Output of a DFT surrogate

gallium antimonide (110) contacted by ZrNi was studied in ML-DFT-r2SCAN, where its interfacial energy equals 0.1 J/m². the aluminum antimonide/AlₓGa₁₋ₓSb (x = 0.125) interface on a (001) AlAs₀.₁₈₇₅Sb₀.₈₁₂₅ substrate was studied in ML-HSE06 with spin–orbit coupling (remark: this method failed a lab check), where its electron barrier from AlSb into Al₀.₁₂₅Ga₀.₈₇₅Sb equals -0.3 eV. La₅Sb₂Te₂ in Cmce was studied in ML-r²SCAN+rVV10, where its modulus of elasticity in shear equals 26 GPa. Within ML-r²SCAN+rVV10, monolayer TiS3 on TaSe2 is found to have an unrelaxed work of separation W_sep of 0.3 J/m². YCu₃Ti₄O₁₂ in Im3̄ was studied in ML-DFT-r2SCAN, where its E_form equals -2.7 eV per atom. Within ML-DFT-r2SCAN, the (1 0 0) facet of AgHgVO₄ in C2/c is found to have a surface energy γ of 0.4 J/m². The Hᵢ defect in Mg₃HgO₄ in Cmmm was studied in ML-DFT-HSE06 (remark: further charges may be stable), where its (0/+) charge transition level above the VBM equals 2.1 eV. Within ML-r²SCAN+rVV10, cubic aluminum(111) grown on orthorhombic Nb₅B₆(010) (remark: this method failed a lab check) is found to have a work of separation per unit area of 4.1 J/m². Within ML-r²SCAN+rVV10 with HSE06 band edges, tungsten(110) [Pm3̄n] deposited on cubic lead titanate (100) (remark: this method failed a lab check) is found to have an n-type Schottky barrier of 0.3 eV. Within ML-RPBE, the (0 0 1) facet of K₁₀Zn₂SCl₁₂ in I4/mcm is found to have a DFT-RPBE CO adsorption energy of -0.1 eV. Within ML-r²SCAN+rVV10, Tl3CaCd2Cl9 in P-3m1 is found to have a hole effective mass m_p* of 1.7 mₑ. Within ML-r²SCAN+rVV10, AcSeBr in Pnma is found to have an E_form of -2.4 eV per atom. Within ML-r²SCAN+rVV10, Ca₆O₅S in C2/m is found to have an electron band mass of 0.6 mₑ. Within ML-r²SCAN+rVV10 with HSE06 band edges, the hexagonal MgMoN₂(101̄4)/silicon carbide (110) [F4̄3m] heterointerface is found to have a hole barrier from MgMoN₂ into SiC of 1.7 eV. the β-(InₓGa₁₋ₓ)₂O₃ (x = 0.125)/β-Al₀.₇₅In₀.₅Ga₀.₇₅O₃ interface on a (2̄01) β-Al₀.₅In₀.₂₅Ga₁.₂₅O₃ substrate was studied in an ML model of a dielectric-dependent hybrid with spin–orbit coupling (remark: this method failed a lab check), where its hole barrier from β-In₀.₂₅Ga₁.₇₅O₃ into β-Al₀.₇₅In₀.₅Ga₀.₇₅O₃ equals -0.1 eV. Within ML-HSE06 with spin–orbit coupling, the In₀.₅Ga₀.₅As₀.₁₈₇₅P₀.₈₁₂₅/In₀.₁₂₅Al₀.₇₅Ga₀.₁₂₅Sb interface on a (001) InP substrate (remark: this method failed a lab check) is found to have a hole barrier from In₀.₅Ga₀.₅As₀.₁₈₇₅P₀.₈₁₂₅ into In₀.₁₂₅Al₀.₇₅Ga₀.₁₂₅Sb of -0.8 eV. Within ML-r²SCAN+rVV10, F-43m CdTe(100) on Fm-3m Be2C(111) (remark: this method failed a lab check) is found to have a work of separation per unit area of 0.4 J/m². The (0 0 1) facet of ZrNbSi in Pnma was studied in ML-DFT (LDA), where its surface energy γ equals 2.6 J/m². Within ML-DFT-r2SCAN, Ca₁₂Bi₈Ge₁₁SiO₄₈ in I4̄ is found to have an estimated E_g of 3.5 eV. Within an ML model of the study of adsorption in HSE06 (starting from r²SCAN's structures), the (0001) facet of Sc₂CCu in P6₃/mmc is found to have a ΔE_ads(H₂O) at the HSE06 level of -1.0 eV. Within ML-DFT-HSE06, V3(O2)F13 in Pnma is found to have an estimated E_g of 3.4 eV. NiAl(PO₄)₂ in P2₁/m was studied in ML-r²SCAN+U, where its modulus of elasticity in shear equals 55 GPa. Au2Cd3P10 in R3m was studied in ML-DFT-r2SCAN, where its electron band mass equals 0.23 mₑ. Within ML-DFT-r2SCAN, the (110) surface of MnPd in P4/mmm is found to have an electron work function of 4.2 eV. cubic FeCo(110) deposited on scandium phosphide (111)A [F4̄3m], coincidence cell 2 was studied in ML-r²SCAN+rVV10 with HSE06 band edges (remark: this method failed a lab check), where its n-type Schottky barrier equals 0.7 eV. Within ML-r²SCAN+rVV10, the (1 0 2̄) facet of CaAl(HSbO₄)(SbO₄)·2H₂O in P2₁ is found to have a surface energy γ of 1.0 J/m². Within ML-r²SCAN+rVV10, the V_Ba⁰ defect in Ba₄Ag₃Cu in Pmm2 (in the barium-rich limit) is found to have a ΔE_f of 1.7 eV. Within ML-DFT-r2SCAN, Co₆Ni₆GeAu₆ in Im3̄ is found to have a bulk modulus B_0 of 176 GPa. Hf₂Cr₂CuAgS₈ in P1̄ was studied in ML-DFT-HSE06, where its estimated E_g equals 1.2 eV. Within ML-r²SCAN+rVV10, the potassium(110)–zinc metatitanate (101̄4) interface (remark: this method failed a lab check) is found to have an interface separation energy of 0.8 J/m². single-layer hafnium disulfide contacted by CuZn(110) was studied in ML-r²SCAN+rVV10 with HSE06 band edges (remark: this method failed a lab check), where its n-type Schottky barrier equals 0.3 eV. Within ML-r²SCAN and r²SCAN+rVV10, Ra2LaInSe5 in Cmc21 is found to have a static dielectric constant κ of 14.